Al₂In₅Ti₄ (space group Fdd2, #43); ML-DFT (r2SCAN); plasma frequency 2.1 eV
CuZn(110) on VSi2(11−21) (C40 structure); ML-r²SCAN+rVV10 (remark: this method failed a lab check); work of separation 2.7 J/m²
orthorhombic YGe(010) covered by CaF2-type NiSi₂(111), fit 3; ML-r²SCAN+rVV10 (remark: this method failed a lab check); work of separation 2.2 J/m²
Pd₆ZrMg (space group P4/mmm, #123); ML-hybrid DFT (HSE06); predicted band gap 0.0 eV
(SiO₂)₀.₇₆₉(SrO)₀.₂₀₅(P₂O₅)₀.₀₂₆ glass; ML-r²SCAN+rVV10 (remark: a learned potential made the glass); density 2.8 g/cm³
PtTl₂F₆ (space group R3̄, #148); ML-hybrid DFT (HSE06); predicted band gap 4.1 eV
SrSeO₃ (space group P2₁/m, #11), lithium dopant on a strontium site (LiSr), Δμ at the growth limit of lowest defect ΔHf; ML-r²SCAN with HSE06 band edges (remark: further charges may be stable); formation energy with Fermi level in mid gap 0.4 eV
AgAcSe₂ (space group P2₁/c, #14); ML-GW (G0W0@r²SCAN); predicted band gap 2.0 eV
MgB₁₂Ag₂ (space group C2/c, #15), for T = 300 K; ML-DFT (r2SCAN); isotopically pure lattice thermal conductivity 10 W/(m K)
orthorhombic GeAsSe(001) on top of tetragonal BiOF(001); ML-r²SCAN+rVV10 with HSE06 band edges; valence offset (film less substrate) 1.3 eV
Sn₃O₄ (space group P4₂/mbc, #135), chlorine dopant on an oxygen site (ClO), Δμ at the growth limit of lowest defect ΔHf; ML-r²SCAN with HSE06 band edges (remark: further charges may be stable); formation energy with Fermi level in mid gap 1.5 eV
LaYO₃–KTaO₃ heterointerface, strained to LaInO₃ (001); an ML model of a dielectric-dependent hybrid+SOC (remark: this method failed a lab check); hole barrier from the first layer into the second -0.2 eV
PbBi12O20 (space group I23); ML-DFT (r2SCAN); electronic permittivity 5.8
amorphous Nb49Zr35La16 oxide; ML-r²SCAN+rVV10 (remark: a learned potential made the glass); density 5.2 g/cm³
(1 1 0) SnGeAs₂ surface (space group I4̄2d, #122); ML-RPBE; adsorption energy of C by RPBE 3.9 eV
Ag₂LiBr₃ (space group P4̄m2, #115); ML-r²SCAN+rVV10; mean electron mass 0.3 m_e
(0 1 0) Ta₂Sr₃O₈ surface (space group P1̄, #2), from the bulk band edges; ML-DFT (r2SCAN); ionization energy 5.1 eV
P₀.₈Sn₀.₂O₂.₄/4H-SiC gate stack; ML-r²SCAN with hybrid band edges (remark: a learned potential made the glass; this method failed a lab check); electron barrier 2.9 eV
SrCrF5 (space group C2/c); ML-hybrid DFT (HSE06); predicted band gap 5.1 eV
MgGe₂Se₂S (space group Cmc2₁, #36), germanium vacancy (VGe), Δμ at the growth limit of lowest defect ΔHf; ML-r²SCAN+rVV10 with HSE06 band edges (remark: further charges may be stable); formation energy with Fermi level in mid gap 0.5 eV
IrC₆ (space group R3̄m, #166); ML-DFT (r2SCAN); phonon-limited resistivity at 300 K 9 μΩ cm
amorphous Sb29Ge40Se31; ML-r²SCAN+rVV10 (remark: a learned potential made the glass); density 5.3 g/cm³
amorphous Ge46Y30Hf24 oxide; ML-r²SCAN+rVV10 (remark: a learned potential made the glass); Young's modulus 101 GPa
cubic PbSe(100) on top of orthorhombic Sc₂S₃(001); ML-r²SCAN+rVV10 with HSE06 band edges; valence offset (film less substrate) 1.1 eV